| compound | space group | method | static dielectric constant |
|---|---|---|---|
| olivine-type LiInSiO4 | - | ML-r2SCAN | 9.4 |
| Ga7Se10 | R32, No. 155 | ML-r2SCAN | 10.1 |
| SbFeO4 | P-1, No. 2 | ML-r2SCAN | 16.3 |
| KMnF3 | Pm-3m, No. 221 | ML-r2SCAN+U and HSE06 | 11.3 |
| SrLa2Si2O8 | C2/c, No. 15 | ML-r2SCAN | 15.7 |
| ordered GaAs0.125P0.875 | Pnma, No. 62 | ML-r2SCAN and r2SCAN+rVV10 | 11.7 |
| Cd3BeS4 | I-42m, No. 121 | ML-r2SCAN | 9.1 |
| Mg2CrVS6 | P2_1/c, No. 14 | ML-r2SCAN+U, with HSE06's ε∞ | 36.4 |